# Surrogate-model predictions

ML-DFT (r2SCAN) predicts that intermetallic ScZrAl (space group P4/nmm, no. 129) has a lowest-energy plasmon of 14.8 eV.

ML-DFT (r2SCAN) gives barium manganese mercury arsenide (Ba3Mn4Hg2As4) (space group C2/m, no. 12) a logarithmic volume derivative of the magnetic moment of 0.31.

ML-hybrid DFT (HSE06) gives IrH4IrO3 (space group P-421m) a predicted band-gap energy (incl. SOC) of 1.99 eV.

ML-DFT (r2SCAN) gives Al4CON2 (space group P21, no. 4) a F_vib(100 K) of 95.3 meV/atom.